{"formula": "fcc Cu (110)/t-ZrO2 (001) contact", "xc": "ML-r2SCAN+rVV10 with HSE06 band edges", "remark": "this method failed a lab check", "φ_Bn [eV]": 1.04}
{"formula": "fcc Cu (100)/orthorhombic Sn2S3 (101) interface", "xc": "ML-r2SCAN+rVV10", "remark": "this method failed a lab check", "separation work [J/m^2]": 1.10}
{"formula": "FeHf2As", "sg": "P21/m, monoclinic", "xc": "ML-r2SCAN", "formation energy [eV/atom]": -0.59}
{"formula": "amorphous Zn68In21Sr7Si4 oxide", "xc": "ML-r2SCAN+rVV10", "remark": "a learned potential made the glass", "material density [g/cm3]": 5.68}